Neural-network predictions

crystal & space group & method & remark & result \\
\hline
Tl$_2$W$_2$O$_7$ & Cm & ML-r²SCAN+U & - & compression modulus 57 GPa \\
Rh(111) on a ζ-Fe2N-structured W$_2$C(101) substrate & - & ML-r²SCAN+rVV10 & this method failed a lab check & work of separation W$_{sep}$ 4.65 J/m² \\
amorphous YO$_{0.814}$N$_{0.458}$ & - & an ML model of a learned potential & - & mass density (ρ) 4.81 g/cm³ \\
Sc$_6$Zn$_2$SnO$_3$F$_{18}$ & P31m & ML-r²SCAN+rVV10 & - & compression modulus 88 GPa \\